Estimated by a model fitted to DFT

| Formula | Functional | Remark | Result |
|---|---|---|---|
| ReB$_{2}$(10$\bar{1}$0)/Pd(001) interface | ML-predicted r²SCAN+rVV10 | this method has passed no lab check, and failed one on pairs that react | work of separation (WoS) 4.78 J/m2 |
| I$\bar{4}$2d CdSiAs$_{2}$(101)/Fm$\bar{3}$m LiH(100) interface | ML-predicted r²SCAN+rVV10 | - | work of interfacial separation 0.26 J/m2 |
| Cd(0001) on Ta2C(0001) (anti-CdI2 structure) | ML-predicted r²SCAN+rVV10 | this method has passed no lab check, and failed one on pairs that react | work of separation (WoS) 2.83 J/m2 |
| P6$_{3}$/mmc Os(10$\bar{1}$0)/C2/m Al$_{2}$O$_{3}$(100) interface | ML-predicted r²SCAN+rVV10 | this method failed a lab check: work of separation | work of interfacial separation 1.09 J/m2 |
| Pnma Ni$_{2}$Si(001)/P4$_{1}$32 Ta$_{3}$Al$_{2}$C(110) interface | ML-predicted r²SCAN+rVV10 | - | work of interfacial separation 4.52 J/m2 |
| P6$_{3}$/mmc ScAl$_{3}$C$_{3}$(0001)/Fd$\bar{3}$m ZnCr$_{2}$O$_{4}$(111) interface | ML-predicted r²SCAN+rVV10 | - | work of interfacial separation 2.16 J/m2 |
| Zr-terminated Zr$_{2}$SnC(0001)/Ca(111) interface | ML-predicted r²SCAN+rVV10 | this method has passed no lab check, and failed one on pairs that react | work of separation (WoS) 2.02 J/m2 |
| Fm-3m Co2FeAl(100) on Pnnm NiSb2(010) | ML-predicted r²SCAN+rVV10 | - | work of interfacial separation 2.82 J/m2 |